ML estimates for known or invented materials.

| formula | symmetry | system | functional | remark | result |
|---|---|---|---|---|---|
| Mg1 S1 Se1 Zn1 | P3m1, No. 156 | F replacing Se (F_Se) | ML-HSE | further charges may be stable | (+1/0) defect level above the top of the valence band 2.58 eV |
| Ca2 Ga3 O8 | P63mc, No. 186 | - | ML-HSE | - | predicted band-gap energy 0.21 eV |
| P | Cmce, No. 64 | dilute substitutional B (B_P) | ML-r2SCAN+rVV10 | - | solution enthalpy referenced to the pure solute element 0.88 eV |
| As1 Te1 Y1 | Pnma, No. 62 | neutral Y monovacancy (V_Y), Y-rich | ML-r2SCAN+rVV10 | - | energy of formation 6.35 eV |
| Bi2 S2 Sb2 Se5 Te1 | Cm, No. 8 | - | ML-HSE | - | predicted band-gap energy 1.07 eV |
| amorphous HfO2 with an Os3Mg metal gate | - | - | ML-r²SCAN | a learned potential made the glass | ideal work of separation with unrelaxed surfaces 2.73 J m⁻² |
| amorphous Ba58H28C14 (density 1.970 g/cm³) | - | - | ML-r2SCAN+rVV10 | a learned potential made the glass | ΔE_form -0.35 eV/atom |
| rhombohedral Ti8C5 (0001)/rutile-type RuO2 (101) | - | - | ML-r2SCAN+rVV10 | this method failed a lab check | W_sep 6.31 J m⁻² |
| film of PtAl2 on ZnSe (001) | - | - | ML-r2SCAN with HSE06 band edges | this method failed a lab check | n-type barrier height 1.00 eV |
| Bi1 Cs1 S4 Si1 | P212121, No. 19 | - | ML-r²SCAN | - | hole eff. mass 3.7 m_0 |
| GdAtO2 | R-3m | - | ML-r²SCAN | - | predicted band-gap energy 0.56 eV |
| BeZnSn2As4 | I-4 | (110) surface | ML-r²SCAN | - | surface energy σ 0.78 J m⁻² |
| (001)-oriented Cr1 La8 O24 Sc7 surface | P-1, No. 2 | - | ML-r²SCAN | - | VBM depth below vacuum 4.18 eV |
| Fe3 Ga1 O6 | Ia-3, No. 206 | Ga monovacancy (V_Ga) | ML-HSE | further charges may be stable | (+1/0) defect level above the top of the valence band 0.83 eV |
| inverse spinel MgAl2O4 | P4122, No. 91 | Al self-interstitial (Al_i) | ML-r2SCAN with HSE06 band edges | further charges may be stable | (+1/0) defect level above the top of the valence band 7.02 eV |
| bilayer MnNiTe4 | - | - | ML-r2SCAN+rVV10 | this method failed a lab check | work of separation W_sep 0.491 J m⁻² |
| As1 B1 | R-3m, No. 166 | H interstitial defect (H_i) | an ML model of the study of a defect (r2SCAN+rVV10, against HSE06's band edges) | further charges may be stable | defect formation energy at mid-gap under the most favorable growth conditions 2.53 eV |
| (001)-oriented Ge6 Na2 O6 Ta3 Zr6 surface | C2/m, No. 12 | - | ML-r²SCAN | - | work function φ 1.90 eV |
| amorphous 56.5HfO2-34.8WO3-4.9La2O3-3.8Ta2O5 (mol%) | - | - | ML-r2SCAN+rVV10 | a learned potential made the glass | modulus of elasticity in tension 81 GPa |
| (010)-oriented Nb2 O11 Sr1 V2 surface | Cc, No. 9 | - | an ML model of the study of adsorption in HSE06 (starting from r2SCAN's structures) | - | HSE06 adsorption energy of H2O -1.18 eV |
| orthorhombic BiTaO4 | - | vanadium replacing Ta | an ML model of the study of a defect (r2SCAN, against HSE06's band edges) | further charges may be stable | defect formation energy at mid-gap under the most favorable growth conditions 0.78 eV |
| amorphous Ga22S44Se34 | - | - | ML-r2SCAN+rVV10 | a learned potential made the glass | modulus of elasticity in tension 20.1 GPa |
| Pd2 Ti1 Zn1 | Pmmn, No. 59 | - | ML-r²SCAN | - | E_f -0.62 eV/atom |
| Cu1 Ge1 La1 N1 | P4/nmm, No. 129 | N vacancy hopping, path: the easiest | ML-r2SCAN on a learned potential's paths | - | migration barrier Em 1.66 eV |
| (103)-oriented Al2 Ge1 Hf1 surface | P4/mmm, No. 123 | - | ML-r²SCAN | - | work function φ 4.15 eV |
| Mg0.125Zn0.875O/In0.3125Al0.5Ga0.1875N on GaN(0001) | - | - | ML-HSE06 with spin–orbit coupling | this method failed a lab check | Ev(Mg0.125Zn0.875O) - Ev(In0.3125Al0.5Ga0.1875N) -0.05 eV |
| Ag2MgGeO4 | I-4 | V on Mg's site | ML-HSE | further charges may be stable | (+1/0) defect level above the top of the valence band 1.83 eV |
| Dy3ScS6 | P-1 | - | ML-r²SCAN | - | bulk elastic modulus 74 GPa |
| amorphous Cu61Co22P17 | - | - | ML-r²SCAN | a learned potential made the glass | dens. 8.14 g/cm³ |
| cubic LiCl (100)/rhombohedral Tl2O (0001) | - | - | ML-r2SCAN+rVV10 | this method failed a lab check | W_sep 0.24 J m⁻² |
| Al1 In1 O5 Sn1 | P63mc, No. 186 | - | ML-HSE | - | predicted band-gap energy 3.52 eV |
| Ca3 Pt4 Sr4 | Cm, No. 8 | - | ML-r²SCAN | - | predicted band-gap energy 0.00 eV |